Surrogate-model predictions

{"formula": "Pm-3m NdHg(111) on Cmcm CaAg(010)", "xc": "ML-r²SCAN+rVV10", "separation work [J/m2]": 1.37}
{"formula": "film of Tm(10-10) (P63/mmc) on AlAs(110) (F-43m)", "xc": "ML-r²SCAN+rVV10", "remark": "this method failed a lab check: work of separation", "separation work [J/m2]": 2.23}
{"formula": "film of HoRh(110) (Pm-3m) on CuGaSe2(110) (I-42d)", "xc": "ML-r²SCAN+rVV10", "remark": "this method failed a lab check: work of separation", "separation work [J/m2]": 1.9}
{"formula": "film of RuO2(100) (P42/mnm) on SrS2(112) (I4/mcm)", "xc": "ML-r²SCAN+rVV10", "remark": "this method failed a lab check: work of separation", "separation work [J/m2]": 1.12}
{"formula": "film of Nb3Ge(100) (Pm-3n) on LaNi2(100) (Fd-3m)", "xc": "ML-r²SCAN+rVV10", "separation work [J/m2]": 3.87}
{"formula": "I4/mmm MoSi2(001) on Pm-3n Mo3Ga(110)", "xc": "ML-r²SCAN+rVV10", "separation work [J/m2]": 4.92}
{"formula": "film of Na(110) (Im-3m) on GeTe(100) (Fm-3m)", "xc": "ML-r²SCAN+rVV10", "remark": "this method failed a lab check: work of separation", "separation work [J/m2]": 0.81}
{"formula": "film of NbN(100) (Fm-3m) on ZnIn2Te4(100) (I-4)", "xc": "ML-r²SCAN+rVV10", "remark": "this method failed a lab check: work of separation", "separation work [J/m2]": 0.78}
{"formula": "film of Mo3Ga(110) (Pm-3n) on Pt(110) (Fm-3m)", "xc": "ML-r²SCAN+rVV10", "separation work [J/m2]": 6.26}
{"formula": "film of Pt(111) (Fm-3m) on Rb2PtS2(011) (Immm)", "xc": "ML-r²SCAN+rVV10", "remark": "this method failed a lab check: work of separation", "separation work [J/m2]": 0.99}
{"formula": "film of ZnAl2Te4(100) (I-4) on LaSeF(10-10) (P63/mmc)", "xc": "ML-r²SCAN+rVV10", "separation work [J/m2]": 0.32}
{"formula": "CuZn(110) coating on Na2O(111) (antifluorite type)", "xc": "ML-r²SCAN+rVV10", "remark": "this method failed a lab check: a work of adhesion's change between two substrates", "ideal work of separation (W_sep) [J/m2]": 0.74}
{"formula": "film of Ru2B3(10-10) (P63/mmc) on BaAu2P4(001) (Fddd)", "xc": "ML-r²SCAN+rVV10", "remark": "this method failed a lab check: work of separation", "separation work [J/m2]": 2.47}
{"formula": "film of W(110) (Im-3m) on RuTe2(110) (Pa-3)", "xc": "ML-r²SCAN+rVV10", "remark": "this method failed a lab check: work of separation", "separation work [J/m2]": 3.12}
{"formula": "film of YInO3(10-10) (P63cm) on Cu2CdGeTe4(001) (I-42m)", "xc": "ML-r²SCAN+rVV10", "separation work [J/m2]": 0.78}
{"formula": "film of TiSi2(021) (Cmcm) on RuAl(111) (Pm-3m)", "xc": "ML-r²SCAN+rVV10", "separation work [J/m2]": 5.01}
{"formula": "Pnma TiB(001) on Cmcm LaRh(010)", "xc": "ML-r²SCAN+rVV10", "separation work [J/m2]": 2.32}
{"formula": "Fm-3m Pt(100) on Cmce Ga(111)", "xc": "ML-r²SCAN+rVV10", "separation work [J/m2]": 4.3}
{"formula": "film of LaS(100) (Fm-3m) on AlB2(0001) (P6/mmm)", "xc": "ML-r²SCAN+rVV10", "separation work [J/m2]": 2.36}
{"formula": "film of TeO3(01-12) (R-3c) on GaS(0001) (P63/mmc)", "xc": "ML-r²SCAN+rVV10", "separation work [J/m2]": 0.46}
{"formula": "film of Ta(100) (Im-3m) on Zr2Ni(101) (I4/mcm)", "xc": "ML-r²SCAN+rVV10", "separation work [J/m2]": 3.96}
{"formula": "film of CaIn2P2(0001) (P63/mmc) on ZrO2(111) (Fm-3m)", "xc": "ML-r²SCAN+rVV10", "separation work [J/m2]": 0.96}
{"formula": "Pd(001) coating on MoSi-ended Mo3Si(001) (A15 type)", "xc": "ML-r²SCAN+rVV10", "remark": "this method has passed no lab check, and failed one on pairs that react", "ideal work of separation (W_sep) [J/m2]": 4.39}
{"formula": "film of SrBi2Ta2O9(100) (Cmc21) on AgScSe2(10-10) (P-3m1)", "xc": "ML-r²SCAN+rVV10", "separation work [J/m2]": 1.03}